Read every value below as a machine-learned estimate of what the stated method would give, not as a calculation or measurement. Some random noise has been added.

If you need the E$_{bind}$ for neutral pair from neutral constituents (positive = bound) for La at the Ge position next to Ba at the Si position (La$_{Ge}$–Ba$_{Si}$) in zinc-blende Si$_{0.5}$Ge$_{0.5}$ (F$\bar{4}$3m, alloy in an ordered configuration), ML-hybrid DFT (HSE06) gives 1.97 eV.
The interstitial-to-cluster binding energy for the vacancy-centred P2V cluster in α-germanium after capturing the Hf interstitial (remark: all defects neutral), according to ML-hybrid DFT (HSE06), is about 3.5 eV.
According to ML-hybrid DFT (HSE06), the pairing energy (neutral pair from neutral constituents, energy released on pairing) for the La_Ge-Fe_i associate in diamond-cubic germanium equals about 2.6 eV.
Applied to substitutional Li adjacent to substitutional Cr in Si, ML-hybrid DFT (HSE06) gives the pairing energy (isolated defects minus complex) for neutral pair from neutral constituents as about 1.9 eV.
Here the total binding energy (energy released on assembling the neutral cluster from isolated neutral defects) for a vacancy with two Al and one S on neighbouring lattice sites in silicon-I is given by ML-hybrid DFT (HSE06) as about 4.93 eV.
With exchange and correlation described by ML-hybrid DFT (HSE06), the pairing energy (positive if bound) for neutral defects for $\mathrm{Pt_{Ge}}$–$\mathrm{Se_{Ge}}$ in α-germanium is 2.02 eV.
We report the ML-hybrid DFT (HSE06) association energy (positive means attraction) for neutral defects for Hf on Si's site next to Y on Ge's site in zinc-blende SiGe (F-43m, an ordered alloy) as 2.42 eV.
Property: pairing energy (energy cost of separating the pair) for neutral pair from neutral constituents; system: the W–Ag complex (W_i–Ag_Ge) in zinc-blende Si0.5Ge0.5 (F-43m, cubic, long-range-ordered alloy); ML-hybrid DFT (HSE06) value: 1.51 eV.
The entry for the defect in diamond cubic elemental silicon (Fd3̄m, cubic) made by adding the C_i defect to a vacancy whose nearest neighbours include four P records the ML-hybrid DFT (HSE06) interstitial detachment energy (cost of moving the added interstitial far from the cluster, all species neutral) as 0.4 eV.
With ML-hybrid DFT (HSE06), the binding energy for neutral pair from neutral constituents (isolated defects minus complex) for the oxygen-cobalt pair (O_Ge–Coᵢ) in zinc-blende GeSi (ordered arrangement of the alloy atoms) is about 1.7 eV.
Modelling a pair made of vanadium incorporated on the Si sublattice and the Mn interstitial in zinc-blende Si0.5Ge0.5 (long-range-ordered alloy) with ML-hybrid DFT (HSE06), one finds that the binding energy of the complex (neutral defects, isolated defects minus complex) is 1.5 eV.
We report the ML-hybrid DFT (HSE06) neutral-interstitial binding energy for a cluster of three S substituted next to a vacancy in diamond-cubic Ge with a single S interstitial attached as 2.4 eV.
For reference, the ML-hybrid DFT (HSE06) interstitial trapping energy for the Ga3V cluster in Ge with a single Ti interstitial attached (remark: all defects neutral) is about 2.6 eV.
The ML-hybrid DFT (HSE06) data give the E_b for neutral pair from neutral constituents (energy cost of separating the pair) for a scandium–barium defect pair (Scᵢ–Ba_{Si}) in zinc-blende Si₀.₅Ge₀.₅ (No. 216, alloy in an ordered configuration) as 2.8 eV.
Evaluating the overall cluster binding energy (all species neutral, positive when more stable than the fully separated parts) for the vacancy-centred P2N2V cluster in diamond-cubic Ge (No. 227) with ML-hybrid DFT (HSE06) gives about 6.2 eV.
This section concerns the Zn_Ge–Mo_i complex in germanium (Ge), whose pairing energy (> 0 is attractive) for neutral pair from neutral constituents in ML-hybrid DFT (HSE06) is 1.49 eV.
The ML-hybrid DFT (HSE06) functional places the interstitial-to-cluster binding energy for one S atom in an interstitial position held at a dopant-vacancy complex of composition Ga2V in diamond-cubic germanium (remark: all defects neutral) at 4.75 eV.
